Rough figures, taken from calculations and perturbed at random.

Checked the approximate HSE06 complex binding energy for neutral pair from neutral constituents (positive = bound) for a complex of Be on the In site and N on the P site in ZB indium phosphide and got -0.6 eV.
Approximate HSE06 | a complex of Zr on the Ga site and Zr on the Ga site in monoclinic gallium oxide | complex binding energy for neutral pair from neutral constituents (positive = bound) | -0.2 eV
Within approximate HSE06, the complex binding energy for neutral pair from neutral constituents (positive = bound) for a complex of Si on the Ga site and an In vacancy in IGZO (P2/m, monoclinic, ordered mixed crystal) (remark: Si_Ga–v_In(0) can rearrange into a lower defect; Si_Ga–v_In can rearrange into a lower defect; the host may rearrange around v_In(0)) comes to 2.09 eV.
Q: What is the approximate HSE06 complex binding energy for neutral pair from neutral constituents (positive = bound) for a complex of Al on the Ga site and a native Ga interstitial in monoclinic gallium oxide? A: about 0.20 eV.
For a complex of a Si-on-C antisite defect and a native C interstitial in 4H-silicon carbide, the complex binding energy for neutral pair from neutral constituents (positive = bound) at the approximate HSE06 level of theory is 1.24 eV.
